1. SnP₂S₆ (#146), (31̄2̄4) slab, from the bulk band edges: ML-HSE06 ionization potential 6.9 eV
2. SmBiO₃ (#161): ML-r2SCAN hole effective mass 4 m_e
3. La3Ti2Ge4N11 (P4bm), (110) surface: ML-r2SCAN ionization potential 3.5 eV
4. F-43m BeTe(110) on Pm-3m LiTl(110): ML-r2SCAN+rVV10 (remark: this method failed a lab check) work of separation 0.9 J/m²
5. ordered Cd₀.₅Mg₀.₅Se (#8), Cdᵢ: ML-HSE06 (remark: further charges may be stable) ε(+1/0) − Ev 2.3 eV
6. Ca₃Ti₂O₇(100) (Cmc2₁)/Si(110) (Fd3̄m), fit 3: ML-r2SCAN+rVV10 with HSE06 band edges VBO (Ca₃Ti₂O₇ relative to Si) -3.4 eV
7. Na3BaGe3 (C2/m): ML-r2SCAN compression modulus 27 GPa
8. Fm-3m RbH(110) on Fm-3m NiSi2(110): ML-r2SCAN+rVV10 (remark: this method failed a lab check) work of separation 1.0 J/m²
9. Ti₂Pd/InGaP₂(110): ML-r2SCAN interface energy -0.2 J/m²
10. ordered CaSn₀.₅Ge₀.₅Te₂ (#166): ML-r2SCAN high-frequency dielectric constant ε∞ (r2SCAN) 12
11. aluminum orthotantalate (#15): ML-r2SCAN, quasi-harmonic to first order mean linear thermal expansion coefficient at 300 K from r2SCAN 5 ppm/°C
12. BeSiAs₂ (#33), (001) slab: ML-r2SCAN E_surf 0.9 J/m²